# Machine-learning estimates for materials that may not exist (not calculations)

compound  theory  remark  Schottky barrier height for electrons [eV]
VNi3(001) (I4/mmm)/Ho2O2Se(01-11) (P-3m1) Schottky contact  ML-r2SCAN+rVV10 with HSE06 band edges  this method failed a lab check; 4f levels left out  0.98
Y5Si3(10-10) (P6_3/mcm)/La4Ti3O12(0001) (R-3) Schottky contact  ML-r2SCAN+rVV10 with HSE06 band edges  this method failed a lab check  0.43
NbB(001) (Cmcm)/CaPtF6(11-20) (R-3) Schottky contact  ML-r2SCAN+rVV10 with HSE06 band edges  this method failed a lab check  1.07
NdTe(100) (Fm-3m)/BaCu2O2(100) (I4_1/amd) Schottky contact  ML-r2SCAN+rVV10 with HSE06 band edges  this method failed a lab check; 4f levels left out  0.25
LaRu2(100) (Fd-3m)/ZnSe(110) (F-43m) Schottky contact  ML-r2SCAN+rVV10 with HSE06 band edges  this method failed a lab check  0.76
Al(100) (Fm-3m)/CuInO2(11-20) (R-3m) Schottky contact  ML-r2SCAN+rVV10 with HSE06 band edges  this method failed a lab check  0.10
Pm-3m YbIn(110) on P43212 SiO2(001)  ML-r2SCAN+rVV10 with HSE06 band edges  this method failed a lab check  2.41
YPd3(110) (Pm-3m)/GaAs(110) (F-43m) Schottky contact  ML-r2SCAN+rVV10 with HSE06 band edges  this method failed a lab check  0.89